{"formula": "Cd2Si2Ag4HgSeO8", "sg": "Cc", "case": "vacant Cd site", "xc": "ML-HSE06", "remark": "further charges may be stable", "(−/0) thermodynamic transition level above the valence band edge [eV]": 0.5}
{"formula": "lanthanum diarsenide (LaAs2)", "sg": "P21/c", "case": "substitutional C on the As site", "xc": "ML-DD-RSH-CAM", "remark": "further charges may be stable", "(−/0) thermodynamic transition level above the valence band edge [eV]": 0.2}
{"formula": "Ti2PoO6", "sg": "C2/m", "case": "vacant Ti site", "xc": "ML-HSE06", "remark": "further charges may be stable", "(−/0) thermodynamic transition level above the valence band edge [eV]": 0.8}
{"formula": "SnCdAg2Se2S2", "sg": "Fmm2", "case": "substitutional Pd on the Se site", "xc": "ML-r2SCAN+rVV10 with HSE06 band edges", "remark": "further charges may be stable", "(−/0) thermodynamic transition level above the valence band edge [eV]": 0.8}
{"formula": "strontium indium selenide (SrIn2Se4)", "sg": "Fddd", "case": "vacant Se site", "xc": "ML-r2SCAN+rVV10 with HSE06 band edges", "remark": "further charges may be stable", "(−/0) thermodynamic transition level above the valence band edge [eV]": 2.4}
{"formula": "orthorhombic aluminum molybdate", "case": "substitutional Mn on the Mo site", "xc": "ML-HSE06", "remark": "further charges may be stable", "(−/0) thermodynamic transition level above the valence band edge [eV]": 2.6}
{"formula": "Mg3HgO4", "sg": "Cmmm", "case": "In on Mg's site", "xc": "ML-r2SCAN with HSE06 band edges", "remark": "further charges may be stable", "(−/0) thermodynamic transition level above the valence band edge [eV]": 2.3}
{"formula": "MgSeO4", "sg": "Cmcm", "case": "Co on Mg's site", "xc": "ML-HSE06", "remark": "further charges may be stable", "(−/0) thermodynamic transition level above the valence band edge [eV]": 5.0}